Predictions of a model fitted to DFT for known or invented materials (not first-principles results)

ML-r²SCAN+rVV10 with HSE06 band edges gives Ba$_2$TiO$_4$(001) [P2$_1$/c] contacted by TiAl(101) [P4/mmm] (remark: this method failed a lab check) a barrier height Φ$_{Bn}$ of 1.98 eV.
ML-r²SCAN+rVV10 with HSE06 band edges gives PdSe(001) [P4$_2$/mbc] contacted by Cu$_6$Sn$_5$(110) [C2/c] (remark: this method failed a lab check) a barrier height Φ$_{Bn}$ of 0.13 eV.
ML-r²SCAN+rVV10 with HSE06 band edges gives Cmcm Y3Ge4(001) on Pnma Sn2S3(001) (remark: this method failed a lab check) a barrier height Φ$_{Bn}$ of 0.41 eV.
ML-r²SCAN+rVV10 with HSE06 band edges predicts that CaGeN$_2$(110) [I$\bar{4}$2d] contacted by NbAs(101) [I4$_1$md] (remark: this method failed a lab check) has a barrier height Φ$_{Bn}$ of 1.96 eV.
ML-r²SCAN+rVV10 with HSE06 band edges predicts that Al$_2$TiO$_5$(011) [Cmcm] contacted by Au(110) [Fm$\bar{3}$m] (remark: this method failed a lab check) has a barrier height Φ$_{Bn}$ of 1.23 eV.
ML-r²SCAN+rVV10 with HSE06 band edges gives KBr(100) [Fm$\bar{3}$m] contacted by Fe(100) [Im$\bar{3}$m] (remark: this method failed a lab check) a barrier height Φ$_{Bn}$ of 1.37 eV.
ML-r²SCAN+rVV10 with HSE06 band edges gives P63/mmc MnAs(10-10) on P-4m2 InGaAs2(112) [zincblende (110)] (remark: this method failed a lab check) a barrier height Φ$_{Bn}$ of 0.08 eV.
ML-r²SCAN+rVV10 with HSE06 band edges predicts that Ba$_2$ZrS$_4$(001) [I4/mmm] contacted by ScS(100) [Fm$\bar{3}$m] (remark: this method failed a lab check) has a barrier height Φ$_{Bn}$ of -0.75 eV.
ML-r²SCAN+rVV10 with HSE06 band edges predicts that Ge(111) [Fd$\bar{3}$m] contacted by Pt$_5$Se$_4$(001) [P2$_1$/c] (remark: this method failed a lab check) has a barrier height Φ$_{Bn}$ of 0.69 eV.
ML-r²SCAN+rVV10 with HSE06 band edges predicts that NaBr(100) [Fm$\bar{3}$m] contacted by IrGe(001) [Pnma] (remark: this method failed a lab check) has a barrier height Φ$_{Bn}$ of 2.37 eV.
ML-r²SCAN+rVV10 with HSE06 band edges predicts that Cu$_2$ZnSiS$_4$(110) [Pmn2$_1$] contacted by HfSiS(001) [P4/nmm] (remark: this method failed a lab check) has a barrier height Φ$_{Bn}$ of 1.88 eV.
ML-r²SCAN+rVV10 with HSE06 band edges gives KInS$_2$(0001) [P6$_3$/mmc] contacted by Co$_2$FeSi(110) [Fm$\bar{3}$m] (remark: this method failed a lab check) a barrier height Φ$_{Bn}$ of 2.33 eV.
ML-r²SCAN+rVV10 with HSE06 band edges predicts that InGaSb$_2$(001) [P$\bar{4}$m2] [zincblende (100)] contacted by ZrAl$_3$(001) [I4/mmm] (remark: this method failed a lab check) has a barrier height Φ$_{Bn}$ of 0.13 eV.
ML-r²SCAN+rVV10 with HSE06 band edges gives K$_2$Te(111) [Fm$\bar{3}$m] contacted by TaNi$_3$(100) [Pmmn] (remark: this method failed a lab check) a barrier height Φ$_{Bn}$ of 0.21 eV.
ML-r²SCAN+rVV10 with HSE06 band edges predicts that P-421c Pd4Se(110) on R-3c Ga2O3(0001) (remark: this method failed a lab check) has a barrier height Φ$_{Bn}$ of 1.84 eV.
ML-r²SCAN+rVV10 with HSE06 band edges predicts that Li$_3$Sb(100) [Fm$\bar{3}$m] contacted by TiSi$_2$(010) [Fddd] (remark: this method failed a lab check) has a barrier height Φ$_{Bn}$ of 0.69 eV.
ML-r²SCAN+rVV10 with HSE06 band edges gives NaInSe$_2$(10$\bar{1}$4) [R$\bar{3}$m] contacted by TbHg(110) [Pm$\bar{3}$m] (remark: this method failed a lab check; 4f levels left out) a barrier height Φ$_{Bn}$ of -0.17 eV.
ML-r²SCAN+rVV10 with HSE06 band edges predicts that BaSe(100) [Fm$\bar{3}$m] contacted by NbN(100) [Fm$\bar{3}$m] (remark: this method failed a lab check) has a barrier height Φ$_{Bn}$ of 0.33 eV.
ML-r²SCAN+rVV10 with HSE06 band edges gives Ca$_3$SnO(110) [Pm$\bar{3}$m] contacted by AlB$_2$(0001) [P6/mmm] (remark: this method failed a lab check) a barrier height Φ$_{Bn}$ of 0.72 eV.
ML-r²SCAN+rVV10 with HSE06 band edges gives ZnWO$_4$(110) [P2/c] contacted by ZrPtGe(001) [Pnma] (remark: this method failed a lab check) a barrier height Φ$_{Bn}$ of 0.43 eV.
ML-r²SCAN+rVV10 with HSE06 band edges predicts that Rb$_2$O(110) [Fm$\bar{3}$m] contacted by TaP(101) [I4$_1$md], lattice match 2 (remark: this method failed a lab check) has a barrier height Φ$_{Bn}$ of 0.50 eV.
ML-r²SCAN+rVV10 with HSE06 band edges gives Sb$_2$Se$_3$(100) [Pnma] contacted by Er(0001) [P6$_3$/mmc] (remark: this method failed a lab check; 4f levels left out) a barrier height Φ$_{Bn}$ of 0.44 eV.
ML-r²SCAN+rVV10 with HSE06 band edges gives I4/mmm Hf3Te2(001) on R-3m Bi2Te2Se(0001) (remark: this method failed a lab check) a barrier height Φ$_{Bn}$ of -0.70 eV.
ML-r²SCAN+rVV10 with HSE06 band edges gives GeTe(100) [Fm$\bar{3}$m] contacted by TaC(100) [Fm$\bar{3}$m] (remark: this method failed a lab check) a barrier height Φ$_{Bn}$ of 0.17 eV.
ML-r²SCAN+rVV10 with HSE06 band edges gives Sr$_2$GeSe$_4$(100) [Ama2] contacted by ScNi$_2$(110) [Fd$\bar{3}$m] (remark: this method failed a lab check) a barrier height Φ$_{Bn}$ of 0.49 eV.
ML-r²SCAN+rVV10 with HSE06 band edges gives InS(100) [Pnnm] contacted by LaZn$_5$(10$\bar{1}$0) [P6/mmm] (remark: this method failed a lab check) a barrier height Φ$_{Bn}$ of 0.06 eV.
ML-r²SCAN+rVV10 with HSE06 band edges gives BiOF(001) [P4/nmm] contacted by LaRh(010) [Cmcm] (remark: this method failed a lab check) a barrier height Φ$_{Bn}$ of 0.45 eV.
ML-r²SCAN+rVV10 with HSE06 band edges gives KN$_3$(100) [I4/mcm] contacted by CaAg(010) [Cmcm] (remark: this method failed a lab check) a barrier height Φ$_{Bn}$ of 0.98 eV.
ML-r²SCAN+rVV10 with HSE06 band edges gives P-3m1 Sc2C(0001) on P-3m1 Sm2O2S(0001) (remark: this method failed a lab check; 4f levels left out) a barrier height Φ$_{Bn}$ of 0.45 eV.
ML-r²SCAN+rVV10 with HSE06 band edges predicts that BeAl$_2$O$_4$(010) [Pnma] contacted by SiTe$_2$(0001) [P$\bar{3}$m1] (remark: this method failed a lab check) has a barrier height Φ$_{Bn}$ of 4.80 eV.
ML-r²SCAN+rVV10 with HSE06 band edges gives SiC(110) [F$\bar{4}$3m] contacted by ZrW$_2$(110) [Fd$\bar{3}$m], lattice match 2 (remark: this method failed a lab check) a barrier height Φ$_{Bn}$ of 0.47 eV.
ML-r²SCAN+rVV10 with HSE06 band edges predicts that P63/mmc RhTe(10-11) on R-3m Sb2Te2Se(0001) (remark: this method failed a lab check) has a barrier height Φ$_{Bn}$ of -0.12 eV.